triclinic C8H8BrNO6 (P-1); ML-r2SCAN+rVV10; effective mass of holes 7.7 m₀
monoclinic MnN2F2 (C2/m); ML-r2SCAN+rVV10; effective mass of holes 9.0 m₀
amorphous Si61Ti22B9Fe8 oxide; ML-r²SCAN (remark: a learned potential made the glass); DC dielectric constant 5.91
trigonal Rb2Ge4O7 (P-3m1); ML-r²SCAN; r2SCAN electronic dielectric constant 3.27